## P4_2/mnm MgF2(100) covered by P6_3/mmc Zr(10-11)
ML-r²SCAN+rVV10 with HSE06 band edges results
remark: this method failed a lab check
ΦBn: 2.16 eV

## Cmc2_1 BaMgF4(010) covered by Fm-3m Pt(100)
ML-r²SCAN+rVV10 with HSE06 band edges results
remark: this method failed a lab check
ΦBn: 4.15 eV

## C2/m MgV2O6(001) covered by P6/mmm BaAg5(10-10)
ML-r²SCAN+rVV10 with HSE06 band edges results
remark: this method failed a lab check
ΦBn: 0.53 eV

## P2_1/c PrCuS2(001) covered by Pm-3m Ti3AlC(100)
ML-r²SCAN+rVV10 with HSE06 band edges results
remark: this method failed a lab check; 4f levels left out
ΦBn: 0.63 eV

## Pnma GeSe(100) covered by P6_3/mmc Pr(0001)
ML-r²SCAN+rVV10 with HSE06 band edges results
remark: this method failed a lab check; 4f levels left out
ΦBn: 0.30 eV

## F-43m ZnSe(110) covered by P6_3/mmc Tc(10-11)
ML-r²SCAN+rVV10 with HSE06 band edges results
remark: this method failed a lab check
ΦBn: 0.32 eV

## I4_1/a CaWO4(001) covered by Fd-3m YPt2(110), fit 2
ML-r²SCAN+rVV10 with HSE06 band edges results
remark: this method failed a lab check
ΦBn: 0.97 eV

## Pnma Bi2S3(100) covered by P6_3/mmc NbSe2(0001)
ML-r²SCAN+rVV10 with HSE06 band edges results
remark: this method failed a lab check
ΦBn: 1.05 eV

## P4/mbm KAlF4(001) covered by Fm-3m Ag(100)
ML-r²SCAN+rVV10 with HSE06 band edges results
remark: this method failed a lab check
ΦBn: 5.27 eV

## Pnna BiTaO4(010) covered by P4_2/mnm IrO2(110)
ML-r²SCAN+rVV10 with HSE06 band edges results
remark: this method failed a lab check
ΦBn: 2.40 eV

## I4/mmm Bi2O2Te(112) covered by Fm-3m Au(110)
ML-r²SCAN+rVV10 with HSE06 band edges results
remark: this method failed a lab check
ΦBn: -0.35 eV

## Pnma BiCuS2(001) covered by P-6m2 MoP(10-10)
ML-r²SCAN+rVV10 with HSE06 band edges results
remark: this method failed a lab check
ΦBn: 0.10 eV

## Pn-3m SiC2N4(100) covered by Fd-3m LaMg2(100)
ML-r²SCAN+rVV10 with HSE06 band edges results
remark: this method failed a lab check
ΦBn: 2.00 eV

## Fm-3m Co2FeAl(110) on F-43m BP(110)
ML-r²SCAN+rVV10 with HSE06 band edges results
remark: this method failed a lab check
ΦBn: 1.18 eV

## Fm-3m Ag(111) on P63/mmc LaSeF(10-12)
ML-r²SCAN+rVV10 with HSE06 band edges results
remark: this method failed a lab check
ΦBn: 0.46 eV

## Cm AlGa3N4(010) [wurtzite (11-20)] covered by Pm-3m TmMg(100)
ML-r²SCAN+rVV10 with HSE06 band edges results
remark: this method failed a lab check; 4f levels left out
ΦBn: 1.42 eV